Approximate values: calculated results with some random noise added.

The approximate hybrid DFT (HSE06) prediction for the energy of the highest-lying transition state in which the impurity atom moves of Te migration by the vacancy mechanism in SiC (F-43m, 3C, on Si's site, paired with a vacancy of Si, charge +1, unpaired electrons: 1) is about 5.43 eV.
According to approximate r²SCAN+rVV10, the unrelaxed work of separation W_sep for ML palladium disulfide supported on titanium nitride (100) equals about 1.2 J/m².
When P6/mmm TaB2(10-12) on P4/mmm MnAl(001) is treated with approximate r²SCAN+rVV10, the work per unit area to separate the interface into two free surfaces is about 4.18 J/m².
For the carbon–titanium complex (C_O–Ti_Al) in α-Al2O3, the trap depth Ec − Et (0/+) expected from approximate hybrid DFT (HSE06) is 5.24 eV.
The binding energy Eb (Fermi level in the middle of the gap, isolated defects minus complex) for the vacancy–hydrogen complex (V_Zn–H_i) in ZnSe, according to approximate hybrid DFT (HSE06), is 1.58 eV.
With exchange and correlation described by approximate dielectric-dependent hybrid with spin–orbit coupling, the conduction band offset ΔEc (positive if lower in Ba0.5Ca0.5HfO3) for Ba0.5Ca0.5HfO3/Sr0.5Ca0.5ZrO3 on Ba0.5Ca0.5HfO3(001) (remark: this method failed a lab check: barrier for electrons) is about -0.18 eV.
The approximate PBE0 prediction for the binding energy Eb (O_i^{-} + O_i^{0} -> (O_i-O_i)^{-}, isolated defects minus complex) of the oxygen–oxygen complex (O_i–O_i) in β-Si3N4 (remark: O_i–O_i can rearrange into a lower defect) is about 2.05 eV.
For the calcium–silicon complex (Ca_La–Si_Al) in rhombohedral LaAlO3, the binding energy Eb (neutral pair from neutral constituents, isolated defects minus complex) expected from approximate hybrid DFT (HSE06) is about 5.39 eV.
The table lists the approximate HSE06 with spin–orbit coupling conduction band offset ΔEc (positive if lower in InAs0.875Sb0.125) for InAs0.875Sb0.125/In0.1875Al0.8125As0.3125Sb0.6875 on GaSb(001) as 1.5 eV.
For C on N's site next to Li on Al's site in wurtzite AlN (P63mc) (remark: C_N–Li_Al can rearrange into a lower defect), we find the approximate hybrid DFT (HSE06) metastable trap level Et − Ev (0/+) to be 1.7 eV.
